Surrogate-model predictions

When a F–N defect pair (F_{O}–N_{i}) in quartz (SiO2) in P3221 is calculated with ML-estimated HSE06, the binding energy (positive if they attract) (Fermi level at the valence band's top) is -1.54 eV.
When an As–Te defect pair (As_{O}–Te_{O}) in ferroelectric orthorhombic HfO2 is calculated with surrogate HSE06, the binding energy (positive if they attract) (As_O(-1) + Te_O(-2) → As_O–Te_O(-3)) is 0.53 eV.